Rough figures, taken from calculations and perturbed at random.

The pair binding energy for neutral defects (energy cost of separating the pair) for Ga on Sn's site next to Y on Sn's site in α-SnO (P4/nmm), according to approximate HSE, is 1.1 eV.
Density functional theory with approximate HSE puts the pair binding energy for neutral defects (energy cost of separating the pair) for a defect pair of Sr at the Hf position and H in an interstitial position in o-HfO2 (Pca2_1, #29) at 5.05 eV.
Within approximate HSE, the pair binding energy for neutral defects (energy cost of separating the pair) for a defect pair of Be at the Ga position and O at the As position in zinc blende GaAs (F-43m, #216) comes to about 1.43 eV.
The value we adopt for the approximate HSE pair binding energy for neutral defects (energy cost of separating the pair) of a defect pair of Cl at the Te position and a Cd monovacancy in zinc blende CdTe (F-43m, #216) is about 1.90 eV.
Q: What is the approximate HSE pair binding energy for neutral defects (energy cost of separating the pair) for a defect pair of Hf at the La position and Si at the La position in hexagonal La2O3 (remark: the host may rearrange around Hf_La–Si_La(0); a level of Hf_La(0) may be missing)? A: about 0.67 eV.
